The following values are all machine-learning estimates of the named functional's results, rather than calculations or measurements. Some random noise has been added.

The short answer is that the estimated r2SCAN segregation energy per dopant atom for a single Zr interstitial at the buried interface of Lu5Si3-covered Si(001) (remark: an idealized interface) is -2.21 eV.
The estimated r2SCAN data give the dopant segregation energy (best interface site relative to the semiconductor interior, negative if the interface is preferred) for Er (hcp) on Si(111) with one vanadium atom in an interstitial position at the interface (remark: an idealized interface) as -1.2 eV.
The estimated r2SCAN interface segregation energy (lowest-energy interface site minus semiconductor bulk site) for amorphous HfO2 on Si3Ge(001) with an interstitial Sc atom at the interface (remark: an idealized interface; a learned potential made the glass) is -4.03 eV.
For the interface segregation energy (lowest-energy interface site minus semiconductor bulk site) of V3Si on Si(110) with interstitial Pt at the interface (remark: an idealized interface), estimated r2SCAN yields -2.5 eV.
For the bulk-to-interface segregation energy for Mg on the Si sublattice at the plane of contact between LaGe and Si(110) (remark: an idealized interface), the estimated r2SCAN value is -2.84 eV.
At the estimated r2SCAN level, the bulk-to-interface segregation energy for Ti at an interstitial site placed at the YGa2 (relaxed from COD 1523117)-on-Si(111) interface (remark: an idealized interface) is about -0.7 eV.
Estimated interfacial segregation energy for a single Sn atom replacing Si at an interface site in the Hf5Sn3/SiGe(001) stack (remark: an idealized interface) (estimated r2SCAN): -0.9 eV.
The table lists the estimated r2SCAN segregation energy (final minus initial energy as the dopant leaves the semiconductor interior for the best interface site) for the Te_Ge substitutional defect sitting between the NiSi film and the Ge(111) surface (remark: an idealized interface) as -2.2 eV.
In estimated r2SCAN, the bulk-to-interface segregation energy associated with Bi at a site normally held by Si located at the Si(110)/Pd boundary (remark: an idealized interface) is -1.48 eV.
